ML estimates for possibly hypothetical materials (not simulated directly).

formula	space group	functional	SOC-induced valence-band spin splitting [meV]
monoclinic Ca2As2Se6	P2_1/c	ML-r²SCAN+SOC	0.00
EuHfAl3Cr3In6S21	C2/c	ML-r²SCAN+SOC	0.00
orthorhombic LiBiNpS4 (lithium bismuth neptunium sulfide)	Imma	ML-r²SCAN+SOC	0.00
BaAlTaO5	C2/c	ML-r²SCAN+SOC	0.00
PrSc2Te3As	P21/m	ML-r²SCAN+SOC	0.00
tetragonal Tl2UH8 (thallium uranium hydride)	I4/mmm	ML-r²SCAN+SOC	0.00
Ra2InBiAt2O12	P312	ML-r²SCAN+SOC	28.52
AlScN2	P3m1	ML-r²SCAN+SOC	0.04
orthorhombic BaCd2S4 (barium cadmium sulfide)	Pnma	ML-r²SCAN+SOC	0.00
monoclinic Ac10Sb5Cl9F6	C2/c	ML-r²SCAN+SOC	0.00
trigonal Pa(SeO4)2I	P-3m1	ML-r²SCAN+SOC	0.00
tetragonal Rb2AuBr7 (rubidium gold bromide)	I4/mmm	ML-r²SCAN+SOC	0.00
orthorhombic InS (indium monosulfide)	Pnnm	ML-r²SCAN+SOC	0.00
NaGaSn2Br6	R3	ML-r²SCAN+SOC	21.34
CdCa5S6	C2/m	ML-r²SCAN+SOC	0.00
orthorhombic Mg2HfOS3	Immm	ML-r²SCAN+SOC	0.00
cubic LaAlBr6 (lanthanum aluminum bromide)	Fm-3m	ML-r²SCAN+SOC	0.00
triclinic La3AuS6 (lanthanum gold sulfide)	P-1	ML-r²SCAN+SOC	0.00
monoclinic C6H10ClN3	C2/c	ML-r²SCAN+SOC	0.00
triclinic CdAlAsS	P-1	ML-r²SCAN+SOC	0.00
tetragonal S11H15BF2	I4_1/a	ML-r²SCAN+SOC	0.00
tetragonal Y2O2(SeO4)	I4_1/acd	ML-r²SCAN+SOC	0.00
triclinic C10H9N3O2S2	P-1	ML-r²SCAN+SOC	0.00
Rb2Ge4O7	P-3m1	ML-r²SCAN+SOC	0.00
orthorhombic YbO(NO3)	Aem2	ML-r²SCAN+SOC	1.23
trigonal Ta(SO4)2F	P-3m1	ML-r²SCAN+SOC	0.00
Ca3MgGe2O9	I-42d	ML-r²SCAN+SOC	0.00
orthorhombic Sr3Th3Sc2Nb6SiO29	P2_12_12_1	ML-r²SCAN+SOC	0.16
Ca3GaP3	Pnma	ML-r²SCAN+SOC	0.00
triclinic Rb3PdB5O10	P1	ML-r²SCAN+SOC	2.90
monoclinic C2H4Ag8O2Rb2	P2_1/c	ML-r²SCAN+SOC	0.00
monoclinic Cs3K3PtICl7	P2_1	ML-r²SCAN+SOC	2.71